Rough figures, taken from calculations and perturbed at random.

According to approximate DFT-r2SCAN, the transition level above valence band (-1/-2) for a nearest-neighbor Cl<sub>C</sub>–Al<sub>Si</sub> pair in 4H-SiC (P6<sub>3</sub>mc) equals about 2.78 eV.
We report the approximate DFT-r2SCAN transition level above valence band (0/-1) for a nearest-neighbor F<sub>O</sub>–Al<sub>Y</sub> pair in cubic Y<sub>2</sub>O<sub>3</sub> as about 4.20 eV.
For the transition level above valence band (+2/+1) for a nearest-neighbor Sc<sub>Si</sub>–Cl<sub>C</sub> pair in 4H-SiC, the approximate DFT-r2SCAN value is 1.7 eV.
The approximate PBE0 result for the transition level above valence band (-1/-2) of a nearest-neighbor Ti<sub>Al</sub>–Si<sub>Al</sub> pair in alpha-Al<sub>2</sub>O<sub>3</sub> is 7.29 eV.
Within the approximate PBE0 approximation, the transition level above valence band (+1/0) for a nearest-neighbor H<sub>i</sub>–Ti<sub>Hf</sub> pair in HfO<sub>2</sub> (Pca2<sub>1</sub>) takes the value 4.2 eV.
We report the approximate DFT-HSE06 transition level above valence band (+2/+1) for a nearest-neighbor Mo<sub>In</sub>–Ga<sub>In</sub> pair in c-In<sub>2</sub>O<sub>3</sub> as about 2.0 eV.
Checked the approximate PBE0 transition level above valence band (-1/-3) for a nearest-neighbor V<sub>O</sub>–Ge<sub>La</sub> pair in hexagonal La<sub>2</sub>O<sub>3</sub> and got about 4.61 eV.
What does approximate DFT-HSE06 give for the transition level above valence band (-1/-2) of Si on Hf's site next to Zr on Hf's site in HfO2 (Pca21)? 5.5 eV.
Next is a nearest-neighbor V<sub>In</sub>–Zn<sub>In</sub> pair in c-In<sub>2</sub>O<sub>3</sub> (remark: the host may rearrange around Zn_In–v_In(+1); the host may rearrange around Zn_In–v_In(0)), where approximate DFT-r2SCAN puts the transition level above valence band (+1/0) at about 0.3 eV.
